{"formula": "Mg2Ni8Pt4Rh7", "sg": "P2/c", "xc": "ML-r2SCAN meta-GGA", "ε″ (interband, 3 eV)": 13}
{"formula": "Nd7SnPd35Au7", "sg": "C222", "xc": "ML-r2SCAN meta-GGA", "ε″ (interband, 3 eV)": 14}
{"formula": "CaIr3Ta2", "sg": "#191", "xc": "ML-r2SCAN meta-GGA", "ε″ (interband, 3 eV)": 17}
{"formula": "Sr2Mg3Pd25Pt6Rh4", "sg": "#51", "xc": "ML-r2SCAN meta-GGA", "ε″ (interband, 3 eV)": 11}
{"formula": "Ca5Ag4Ga", "sg": "Pmm2", "xc": "ML-r2SCAN meta-GGA", "ε″ (interband, 3 eV)": 3.8}
{"formula": "Y8Mn3Se4S", "sg": "#166", "xc": "ML-r2SCAN meta-GGA", "ε″ (interband, 3 eV)": 7.0}
{"formula": "Hf2NiIr5", "sg": "#55", "xc": "ML-r2SCAN meta-GGA", "ε″ (interband, 3 eV)": 25}
{"formula": "BiPt2Ga7", "sg": "#139", "xc": "ML-r2SCAN meta-GGA", "ε″ (interband, 3 eV)": 15}